Estimates for ideal, clean interfaces

Compound; Theory; Remark; Interfacial work of separation [J/m2]
MgAg(100) [Pm-3m] on zirconia(001) [P42/nmc]; surrogate r2SCAN+rVV10; this method failed a lab check: work of separation; 1.31
YIr2(100) [Fd-3m] on TaRu(111) [P4/mmm]; surrogate r2SCAN+rVV10; -; 4.94
barium ditelluride (101) [I4/mcm] on Ba2NF(01-12) [R-3m]; surrogate r2SCAN+rVV10; -; 0.75
P63/mmc Hf2S(0001) on I4/mcm TiSb2(101); surrogate r2SCAN+rVV10; -; 3.06
P63/mmc Tc(10-10) on C2/c Ba2ZnO3(001); surrogate r2SCAN+rVV10; this method failed a lab check: work of separation; 1.41
silver(111) [Fm-3m] on magnesium silicon arsenide (001) [I-42d]; surrogate r2SCAN+rVV10; this method failed a lab check: work of separation; 1.23
niobium digermanide (10-10) [P6222] on strontium(10-11) [P63/mmc]; surrogate r2SCAN+rVV10; -; 2.24
Pm-3m LaMg(110) on Pbam Ru5Si3(110); surrogate r2SCAN+rVV10; -; 3.45
tantalum phosphide (001) [I41md] on barium hexafluorotitanate (01-12) [R-3m]; surrogate r2SCAN+rVV10; this method failed a lab check: work of separation; 1.33
P63/mmc Ti2AlC(0001) on Fd-3m LaRh2(110); surrogate r2SCAN+rVV10; -; 4.18
rhodium silicide (100) [P213] on titanium nitride (100) [Fm-3m]; surrogate r2SCAN+rVV10; -; 1.75
platinum(110) [Fm-3m] on gadolinium tantalate (001) [P2/c]; surrogate r2SCAN+rVV10; this method failed a lab check: work of separation; 1.51
zirconia(111) [Fm-3m] on potassium cuprate(III) (110) [Cmcm]; surrogate r2SCAN+rVV10; -; 0.33
I4/mmm TaNi2(001) on Pm-3m ZrIr3(110); surrogate r2SCAN+rVV10; -; 5.09
TiRu(111) [Pm-3m] on barium fluoride (111) [Fm-3m]; surrogate r2SCAN+rVV10; this method failed a lab check: work of separation; 1.7
Fm-3m NiSi2(110) on Fm-3m ScS(100); surrogate r2SCAN+rVV10; -; 1.53
potassium hexachlorostannate (111) [Fm-3m] on barium triselenide (100) [P-421m]; surrogate r2SCAN+rVV10; -; 0.25
Pnma PdGe(011) on I4/mmm HfH2(101); surrogate r2SCAN+rVV10; -; 2.18
hafnium dodecaboride (100) [Fm-3m] on strontium carbonate (101) [Pnma]; surrogate r2SCAN+rVV10; this method failed a lab check: work of separation; 1.11
Fm-3m Pb(100) on Cmcm Pd3S(001); surrogate r2SCAN+rVV10; -; 2.3
aluminum(110) [Fm-3m] on PZT 50/50 (100) [I4mm] [perovskite (110)]; surrogate r2SCAN+rVV10; this method failed a lab check: work of separation; 1.74
Ti2GaN(0001) [P63/mmc] on aluminum tetraoxycarbide (110) [Cmc21]; surrogate r2SCAN+rVV10; this method failed a lab check: work of separation; 1.78
Pm-3m ThTe(100) on Fm-3m PbS(100); surrogate r2SCAN+rVV10; this method failed a lab check: work of separation; 2.84
P-6m2 WC(10-10) on Cmcm SrSn(001); surrogate r2SCAN+rVV10; -; 1.84